Estimated by a model fitted to DFT

Q: What does ML-HSE06 give for As on O's site next to Ti on Zr's site in monoclinic ZrO2 [P21/c]?
A: The binding energy, neutral complex from neutral partners is 0.75 eV.

Q: What does surrogate HSE06 give for hafnium on the molybdenum site paired with yttrium on the molybdenum site in 2H-MoS2?
A: The binding energy, neutral complex from neutral partners is 0.33 eV.

Task: estimate the ML-predicted HSE06 result for K on Ga's site next to interstitial Fe in ZB GaAs.
Answer: binding energy of the pair in charge state +1 0.51 eV

Q: What does ML-HSE06 give for interstitial H next to interstitial N in beta-SiC?
A: The binding energy (attraction positive) for H_i(+1) + N_i(0) → H_i–N_i(+1) is 1.78 eV.

Q: What does surrogate HSE06 give for substitutional chlorine on the oxygen sublattice next to tantalum in place of one yttrium atom in bixbyite Y2O3 (remark: shallow levels aren't counted)?
A: The +2/+1 thermodynamic level (from VBM) is 4.28 eV.

Q: What does ML-predicted HSE06 give for Cl on N's site next to Ti on Al's site in wurtzite AlN?
A: The association energy for Cl_N(+1) + Ti_Al(0) → Cl_N–Ti_Al(+1) is 1.76 eV.

Task: estimate the ML-HSE06 result for the first-neighbour pair formed by the W-on-Hf substitution and interstitial Be in polar orthorhombic HfO2.
Answer: equilibrium binding energy at the conduction band's bottom -0.04 eV

Task: estimate the surrogate HSE06 result for K substituting for Ga directly beside P at a site normally held by N in alpha-GaN.
Answer: binding energy of the +4 complex 2.41 eV

Task: estimate the ML-HSE06 result for the Zn_Zr substitutional defect with interstitial Cu as its nearest neighbour in Hf0.5Zr0.5O2 in hafnia's polar orthorhombic form, with Hf and Zr in alternate (001) planes.
Answer: defect-pair binding energy for Zn_Zr(-1) + Cu_i(+2) → Zn_Zr–Cu_i(+1) 1.44 eV

Q: What does ML-estimated HSE06 give for In substituting for Ga next to Li replacing a Ga atom in monoclinic Ga2O3?
A: The binding energy (positive if they attract) (between neutral defects) is 0.08 eV.

Task: estimate the estimated HSE06 result for C on O's site next to Li on Al's site in sapphire (Al2O3).
Answer: neutral-state association energy 5.65 eV

Q: What does ML-estimated HSE06 give for Al on Si's site next to Hf on Zr's site in zircon, ZrSiO4?
A: The binding energy (positive if they attract) (Al_Si(-1) + Hf_Zr(-1) → Al_Si–Hf_Zr(-2)) is -0.22 eV.

Task: estimate the estimated HSE06 result for Cl on P's site next to interstitial H in zinc-blende InP [F-43m] (remark: shallow levels aren't counted).
Answer: +3/+1 charge-state transition energy above the VBM 0.36 eV

Q: What does ML-predicted HSE06 give for the F_N-Ni_B pair in cubic BN (remark: shallow levels aren't counted)?
A: The E_C − ε(0/-1) is 1.97 eV.

Q: What does estimated HSE06 give for the first-neighbour pair formed by interstitial Co and Sc at a site normally held by Sn in rutile SnO2 [P42/mnm] (remark: shallow levels aren't counted)?
A: The energy of the +2/+1 transition above the valence band top is 0.99 eV.

Q: What does ML-estimated HSE06 give for the H_i defect and an interstitial Na atom on neighbouring sites in α-quartz SiO2 (remark: shallow levels aren't counted)?
A: The E(+2/0) − E_VBM is 3.68 eV.

Q: What does estimated r2SCAN give for Ca(N) diffusing via V(N) in TaN (WC-type)?
A: The migration barrier is 4.26 eV.

Q: What does ML-HSE06 give for a nearest-neighbor pair of lithium on the zinc site and substitutional calcium on the zinc sublattice in zincite (ZnO) (remark: shallow levels aren't counted)?
A: The thermodynamic 0/-1 level above the valence band is 0.29 eV.

Task: estimate the ML-HSE06 result for the As_Ga-Mo_Ga pair in zinc-blende GaP (remark: shallow levels aren't counted).
Answer: ε(+1/0) − E_V 1.29 eV

Q: What does estimated HSE06 give for a missing As atom beside substitutional Ti on the B sublattice in cubic BAs [F-43m] (remark: shallow levels aren't counted)?
A: The +1/0 thermodynamic level below the CBM is 1.58 eV.

Task: estimate the estimated HSE06 result for the W-on-Zn substitution immediately neighbouring substitutional Hf on the In site in crystalline InGaZnO4, with Ga and Zn ordered in rows (remark: shallow levels aren't counted).
Answer: charge transition level (+5/+4) below the conduction band minimum 1.62 eV

Task: estimate the ML-predicted HSE06 result for Te replacing an As atom beside Ga at an Al site in zinc-blende AlAs [F-43m].
Answer: binding energy evaluated at the valence band's top 0.08 eV

Q: What does surrogate HSE06 give for Ti substituting for Ca beside a Na atom occupying a Ca site in α-CaF2?
A: The binding energy (attraction positive) for Na_Ca(-1) + Ti_Ca(-1) → Na_Ca–Ti_Ca(-2) is -0.27 eV.

Q: What does surrogate HSE06 give for a nearest-neighbor pair of a W_Si substitution and substitutional P on the Si sublattice in sinoite (Si2N2O)?
A: The fixed-charge binding energy (q = +3) is -1.26 eV.